amorphous Fe79B11W10 was studied in ML-r²SCAN (remark: a learned potential made the glass; the modulus is about 15% above a fully relaxed glass's), where its Young's modulus equals 162 GPa. Within ML-r2SCAN+rVV10, amorphous B0.7N0.3 (mass density 2.615 g cm⁻³) (remark: a learned potential made the glass) is found to have a Young's modulus of 366 GPa. Within ML-r2SCAN+rVV10, amorphous Zn83Co17 oxide (remark: a learned potential made the glass) is found to have a Young's modulus of 88 GPa. amorphous Si0.62La0.32Al0.06O1.34N0.31 was studied in ML-r2SCAN+rVV10 (remark: a learned potential made the glass), where its Young's modulus equals 91 GPa. Within ML-r²SCAN, amorphous Zr47Co28Ti16Ta9 (remark: a learned potential made the glass; the modulus is about 15% above a fully relaxed glass's) is found to have a Young's modulus of 82 GPa. amorphous Ni51Pd38Ca11 was studied in ML-r²SCAN (remark: a learned potential made the glass; the modulus is about 15% above a fully relaxed glass's), where its Young's modulus equals 81 GPa. amorphous Ta45B39H16 (mass density 2.915 g cm⁻³) was studied in ML-r2SCAN+rVV10 (remark: a learned potential made the glass), where its Young's modulus equals 418 GPa. amorphous As7Te71S22 was studied in ML-r2SCAN+rVV10 (remark: a learned potential made the glass), where its Young's modulus equals 18.2 GPa. amorphous Fe59Ti22Ga19 was studied in ML-r²SCAN (remark: a learned potential made the glass; the modulus is about 15% above a fully relaxed glass's), where its Young's modulus equals 121 GPa. Within ML-r2SCAN+rVV10, amorphous Ag44Se30Ti26 (remark: a learned potential made the glass) is found to have a Young's modulus of 54 GPa. amorphous Te42S21Se21Ti16 was studied in ML-r2SCAN+rVV10 (remark: a learned potential made the glass), where its Young's modulus equals 22.7 GPa. amorphous La2O3-TeO2 (46 mol% La2O3, balance TeO2) was studied in ML-r2SCAN+rVV10 (remark: a learned potential made the glass), where its Young's modulus equals 56 GPa. amorphous Fe38Ni50Ga12 was studied in ML-r²SCAN (remark: a learned potential made the glass; the modulus is about 15% above a fully relaxed glass's), where its Young's modulus equals 127 GPa. amorphous SiO2-Ta2O5 (25 mol% Ta2O5, balance SiO2) was studied in ML-r2SCAN+rVV10 (remark: a learned potential made the glass), where its Young's modulus equals 71 GPa. amorphous HfO2-La2O3-ZnO-Al2O3 (21.1 mol% La2O3, 9.9 mol% ZnO and 3.1 mol% Al2O3, balance HfO2) was studied in ML-r2SCAN+rVV10 (remark: a learned potential made the glass), where its Young's modulus equals 112 GPa. amorphous Si54S46 was studied in ML-r2SCAN+rVV10 (remark: a learned potential made the glass), where its Young's modulus equals 35.6 GPa. amorphous Nb81Ta10Sc9 was studied in ML-r²SCAN (remark: a learned potential made the glass; the modulus is about 15% above a fully relaxed glass's), where its Young's modulus equals 92 GPa. amorphous In70Ge23W7 oxide was studied in ML-r2SCAN+rVV10 (remark: a learned potential made the glass), where its Young's modulus equals 95 GPa. amorphous Si48Ti21Se16In15 was studied in ML-r2SCAN+rVV10 (remark: a learned potential made the glass), where its Young's modulus equals 77 GPa. amorphous GeO2-HfO2-TiO2-Bi2O3 (19.5 mol% HfO2, 5.1 mol% TiO2 and 2.6 mol% Bi2O3, balance GeO2) was studied in ML-r2SCAN+rVV10 (remark: a learned potential made the glass), where its Young's modulus equals 61 GPa. amorphous As15Nb6Se79 was studied in ML-r2SCAN+rVV10 (remark: a learned potential made the glass), where its Young's modulus equals 14.2 GPa. amorphous La0.65Zr0.35O1.14N0.36 was studied in ML-r2SCAN+rVV10 (remark: a learned potential made the glass), where its Young's modulus equals 89 GPa. amorphous Sb42Se30Te18Al10 was studied in ML-r2SCAN+rVV10 (remark: a learned potential made the glass), where its Young's modulus equals 24.3 GPa. amorphous Nb2O5-ZrO2-P2O5 (31.9 mol% ZrO2 and 12.6 mol% P2O5, balance Nb2O5) was studied in ML-r2SCAN+rVV10 (remark: a learned potential made the glass), where its Young's modulus equals 70 GPa. amorphous ZrO2-Bi2O3-HfO2 (25 mol% Bi2O3 and 11.2 mol% HfO2, balance ZrO2) was studied in ML-r2SCAN+rVV10 (remark: a learned potential made the glass), where its Young's modulus equals 88 GPa. Within ML-r2SCAN+rVV10, amorphous Se61K39 oxide (remark: a learned potential made the glass) is found to have a Young's modulus of 24.8 GPa. Within ML-r²SCAN, amorphous Co74P17B9 (remark: a learned potential made the glass; the modulus is about 15% above a fully relaxed glass's) is found to have a Young's modulus of 168 GPa. Within ML-r²SCAN, amorphous Fe68Nb19Zr13 (remark: a learned potential made the glass; the modulus is about 15% above a fully relaxed glass's) is found to have a Young's modulus of 121 GPa. Within ML-r2SCAN+rVV10, amorphous Ge33Se29Te23S15 (remark: a learned potential made the glass) is found to have a Young's modulus of 19.2 GPa. Within ML-r2SCAN+rVV10, amorphous SnO2-BaO-SiO2 (36 mol% BaO and 26 mol% SiO2, balance SnO2) (remark: a learned potential made the glass) is found to have a Young's modulus of 63 GPa. amorphous TiO2-Al2O3-ZrO2 (18.3 mol% Al2O3 and 17.8 mol% ZrO2, balance TiO2) was studied in ML-r2SCAN+rVV10 (remark: a learned potential made the glass), where its Young's modulus equals 137 GPa. amorphous Si86P8Al6 oxide was studied in ML-r2SCAN+rVV10 (remark: a learned potential made the glass), where its Young's modulus equals 67 GPa.